Estimates, from a fitted model

Each compound, then its ML-estimated fundamental gap [electron volts]
Cr0.62Ga0.38CuO2 is 2.93
Al1.2In0.8Ag2TeSe3 is 1.84
Gd1.9Nd0.1H2Ag2O5 is 3.26
MgI1.8Se0.2 is 4.03
La2BeS4 is 3.02
Mg0.9525Fe0.012Y0.028Al0.055Si0.9525O3 is 5.05
Na9Er3MnSe10 is 2.28
Ba3Sc3NSi2O14 is 4.46
BaAg2SiTe3.84Se0.16 is 1.32
cubic Li2SeF6 (Fm-3m) is 5.57
Sn0.95Ge0.05S is 1.14
Sr3Si2As3.76N0.24 is 1.30
Cs2NbCuS4 is 2.73
As0.97V0.03O2 is 3.24
Ba4NaGaS6 is 3.21
LiCaBiF6 is 5.63
CoC1.72O0.28S2N2 is 2.66
InK0.01Ag1.74Sb5.75Se11 is 0.94
ZnCu1.72Ag0.28SnSe4 (I-4) is 0.98
S2.85Sb2Se0.15 is 1.61
Cu2InBS4 is 2.49
Sc2CrCd3S9 is 1.51
In0.06Ru0.94Se1.9 is 0.84
Ta2Ho5O12 is 4.43